Read every value below as a machine-learned estimate of what the stated method would give, not as a calculation or measurement. Some random noise has been added.

If you need the E_b (isolated defects minus complex) for neutral defects for the Cd(Ge)-C(i) complex in zinc-blende Si0.5Ge0.5 (long-range-ordered alloy), surrogate hybrid DFT (HSE06) gives 1.9 eV.
Using surrogate hybrid DFT (HSE06), we find that the complex binding energy (neutral pair from neutral constituents, positive means attraction) for the Sb–Mn complex (SbSi–MnGe) in zinc-blende SiGe (chemically ordered alloy) is 1.7 eV.
Surrogate hybrid DFT (HSE06) | a defect pair of a silver-on-germanium substitution and a nickel-on-silicon substitution in zinc-blende Si$_{0.5}$Ge$_{0.5}$ (long-range-ordered alloy) | E$_{bind}$ (neutral pair from neutral constituents, positive means attraction) | 0.47 eV
Result for a Na-for-Ge substitution paired with an O interstitial in zinc-blende Si0.5Ge0.5 (modeled as an ordered alloy), surrogate hybrid DFT (HSE06) level, binding energy (positive if they attract) (between neutral defects): about 1.9 eV.
With surrogate hybrid DFT (HSE06), the binding energy Eb for neutral defects (> 0 is attractive) for substitutional As adjacent to vanadium at an interstitial site in diamond cubic elemental silicon (Fd-3m) is about 0.32 eV.
The value we adopt for the surrogate hybrid DFT (HSE06) pair binding energy (> 0 is attractive) for neutral defects of Te_{Ge}-Zn_{Ge} in diamond-cubic Ge is 2.0 eV.
When the dopant-decorated vacancy S2V in Si after capturing a single Ti interstitial (remark: all defects neutral) is treated with surrogate hybrid DFT (HSE06), the stepwise interstitial binding energy is 2.21 eV.
Going by surrogate hybrid DFT (HSE06), the binding energy of the complex (positive means attraction) for neutral pair from neutral constituents for the Cu–S complex (Cu_Ge–S_Ge) in α-germanium should be 2.1 eV.
The binding energy (positive if they attract) (between neutral defects) obtained with surrogate hybrid DFT (HSE06) for C on Ge's site next to interstitial Li in zinc-blende SiGe (F-43m, an ordered alloy) is 0.4 eV.
We consider the F_Ge–Niᵢ center in diamond-cubic germanium, for which the surrogate hybrid DFT (HSE06) E_bind for neutral pair from neutral constituents (energy cost of separating the pair) is 2.1 eV.
If surrogate hybrid DFT (HSE06) is used for the complex formed by substitutional fluorine and substitutional ruthenium in diamond-cubic germanium, the resulting binding energy (positive if they attract) (between neutral defects) is 1.5 eV.
Using surrogate hybrid DFT (HSE06), we find that the binding energy (positive if they attract) (between neutral defects) for the Cd_{Si}-F_{i} complex in diamond cubic silicon (Fd-3m) is about 1.49 eV.
The short answer is that the surrogate hybrid DFT (HSE06) binding energy of the complex (neutral defects, energy released on pairing) for the cadmium–platinum complex (Cd(Ge)–Pt(i)) in Ge is 1.5 eV.
Density functional theory with surrogate hybrid DFT (HSE06) puts the attachment energy (one extra neutral interstitial joining a neutral cluster, positive if bound) for the Li_i defect added to a vacant site bordered by two Al in substitutional positions in diamond cubic Si (Fd-3m) at 1.23 eV.
The E_bind (positive means attraction) for neutral defects that surrogate hybrid DFT (HSE06) assigns to the sulfur-hafnium pair (S_i–Hf_Ge) in Ge is 1.8 eV.
Note that the surrogate hybrid DFT (HSE06) total association energy (energy released when the vacancy and all dopants come together, all species neutral) for a dopant-vacancy complex of composition GeAsV in diamond cubic Si (Fd-3m) is 2.3 eV.
Surrogate hybrid DFT (HSE06) puts the trap binding energy (last interstitial only, all species neutral, positive if trapped) for one Cu atom in an interstitial position trapped by a vacant site bordered by four Mg in substitutional positions in diamond-cubic Ge (Fd-3m) at about 2.03 eV.
